| Crystal | Symmetry | Case | Method | Remark | Result |
|---|---|---|---|---|---|
| CrAlZnTe4 | #91 | (110) surface | an ML model of the study of adsorption in HSE06+D4 (starting from r2SCAN's structures) | - | adsorption energy of H by HSE06+D4 0.1 eV |
| VHfGe | #129 | (101) surface | ML-RPBE | - | adsorption energy of C by RPBE 1.2 eV |
| ordered In0.75Al0.25P | #215 | Pt substituting for In, in the growth limit that most favours this defect | ML-r2SCAN with HSE06 band edges | further charges may be stable | formation energy with Fermi level in mid gap 2.8 eV |
| Zn3AgCa4 | #25 | - | ML-DFT-r2SCAN | - | estimated band gap 0.0 eV |
| amorphous Y2O3-HfO2 (molar ratio 55:45) | - | - | ML-r2SCAN+rVV10 | a learned potential made the glass | Young's modulus 122 GPa |
| GaAuPd | #194 | neutral Ga-site vacancy, Ga-rich conditions | ML-DFT-r2SCAN | - | formation energy 1.1 eV |
| TiRhPd | P63/mmc | (0001) surface | ML-DFT-r2SCAN | - | work function 4.3 eV |
| anti-anatase-structured Mo2N (101)–In (101) interface | - | - | ML-r2SCAN+rVV10 | this method failed a lab check | work of separation 2.1 J/m² |
| CaMgF2 | #166 | - | ML-DFT-r2SCAN | - | formation energy -3.0 eV per atom |
| Au2ZnTe2S6 | #2 | - | ML-r2SCAN+rVV10 | without LO-TO splitting | highest zone-center phonon frequency 384 cm⁻¹ |
| MoBrSe | #175 | temperature: 300 | ML-r2SCAN+rVV10 | - | mean lattice thermal conductivity with one isotope of each element at 300 K by the Boltzmann equation in r2SCAN 6 W/(m K) |
| Fr3TcO3 | R3m | - | ML-DFT-r2SCAN | - | mean electron effective mass 5 electron masses |
| Fr3Cs2Rb10Sb5 | Fm-3m | - | ML-r2SCAN+rVV10 | - | estimated band gap 1.0 eV |
| GaNiBO4 | #63 | - | ML-DFT-HSE06 | - | estimated band gap 4.5 eV |
| HgGaTeSe | #5 | O substituting for Se | an ML model of the study of a defect (r2SCAN, against HSE06's band edges, with one trapped carrier's self-interaction removed) | further charges may be stable | defect's formation energy in mid-gap, under the growth that favours it 1.1 eV |
| Sr3O2I2 | #12 | - | ML-DFT-HSE06 | without LO-TO splitting | highest zone-center phonon frequency 462 cm⁻¹ |